Estimated by a model fitted to DFT

GaP, +4 state of Mo_int, zinc-blende
functional: estimated r2SCAN
kinetic barrier to long-range diffusion: 1.72 eV

ZnO in P63mc, 0 state of Ti_Zn with a neighbouring V_Zn, wurtzite
functional: surrogate r2SCAN
migration barrier: 1.45 eV

zinc-blende InP, He on interstitial sites carrying total charge 0
functional: ML-predicted r2SCAN
migration enthalpy: 0.8 eV

BN in F-43m, calcium hopping via vacancies, zinc-blende, on B's site, paired with a vacancy of B, charge -4
functional: ML-r2SCAN
migration barrier: 3.56 eV

Si3N4 in P63/m, interstitial Ti diffusion, β-phase, charge 0
functional: estimated r2SCAN
activation energy for migration: 0.66 eV

BAs, interstitial La atoms, q = +1, zinc-blende
functional: ML-predicted HSE06
energy barrier for diffusion (excluding formation): 1.93 eV

TiO2, interstitial Pd in charge state 0, rutile
functional: ML-estimated r2SCAN
diffusion barrier: 0.64 eV

Si2N2O, +1 state of Y_int, orthorhombic
functional: ML-predicted r2SCAN
migration barrier: 0.94 eV

LaAlO3, Mo on interstitial sites [+1], rhombohedral
functional: ML-predicted HSE06
activation energy for migration: 2.12 eV

HfO2 in P21/c, diffusing Ba interstitials [+2], monoclinic
functional: ML-estimated r2SCAN
activation energy for migration: 2.19 eV

Y2O3, Cl(i), q = +1, bixbyite
functional: estimated r2SCAN
migration barrier: 1.58 eV

GaSb, O atom at an interstitial site in the -2 charge state, zinc-blende
functional: ML-predicted r2SCAN
migration enthalpy: 1.62 eV

Cu2O in Pn-3m, migration of interstitial Ni, cuprite, charge +2
functional: surrogate r2SCAN
migration energy: 0.5 eV

Ge in Fd-3m, Ru_Ge with a neighbouring V_Ge, q = 0, diamond-cubic
functional: ML-r2SCAN
energy barrier for diffusion (excluding formation): 1.42 eV

CoSi2 in Fm-3m, Al on the Si site paired with a Si vacancy, fluorite-type
functional: ML-r2SCAN
migration barrier: 2.21 eV

MoS2 in P63/mmc, Pt on interstitial sites in the +2 charge state, bulk 2H
functional: estimated r2SCAN
migration barrier: 1.26 eV

ZrO2 in P21/c, Ta_int with charge 0, monoclinic
functional: ML-estimated HSE06
migration enthalpy: 2.51 eV

TiC in Fm-3m, vacancy-mediated Cd_C (V_C partner), rock-salt
functional: surrogate r2SCAN
kinetic barrier to long-range diffusion: 4.63 eV

Si, Re_int, q = 0, diamond-cubic
functional: ML-estimated r2SCAN
migration energy: 1.58 eV

zinc-blende ZnSe, substitutional F on the Se sublattice diffusing with a Se vacancy carrying total charge -1
functional: ML-predicted r2SCAN
migration barrier: 2.35 eV

GaAs in F-43m, chlorine hopping via vacancies, zinc-blende, on As's site, paired with a vacancy of As, charge +3
functional: surrogate HSE06
kinetic barrier to long-range diffusion: 2.36 eV

SiO2 in P3221, S interstitial, q = +1, α-quartz
functional: ML-r2SCAN
migration barrier: 0.84 eV

garnet Y3Al5O12, mobile interstitial Cu with charge 0
functional: ML-HSE06
migration energy: 0.3 eV

SiC, diffusing W interstitials carrying total charge +2, 3C
functional: ML-r2SCAN
migration barrier: 1.9 eV

ZnS in F-43m, Ga_i in the -1 charge state, zinc-blende
functional: estimated r2SCAN
energy barrier for diffusion (excluding formation): 0.9 eV

AlAs in F-43m, Ni_int [+1], zinc-blende
functional: ML-r2SCAN
activation energy for migration: 0.32 eV

Sc2O3 in Ia-3, interstitial C atom, q = 0, bixbyite
functional: ML-predicted HSE06
migration enthalpy: 2.45 eV

Al2O3 in R-3c, Cl migration by the vacancy mechanism, corundum, on O's site, paired with a vacancy of O, charge -1
functional: estimated r2SCAN
energy barrier for diffusion (excluding formation): 5.38 eV

WS2, interstitial Cl atoms, q = +1, bulk 2H
functional: estimated r2SCAN
migration barrier: 0.8 eV

YOF, Ca(Y) diffusing via V(Y) carrying total charge -4, rhombohedral
functional: surrogate r2SCAN
energy barrier for diffusion (excluding formation): 2.86 eV

InGaAs2, Cr_i in charge state +3, ordered zinc-blende
functional: ML-predicted HSE06
migration enthalpy: 1.07 eV

HfSiO4, interstitially diffusing N carrying total charge -1, zircon-type
functional: ML-r2SCAN
migration barrier: 1.21 eV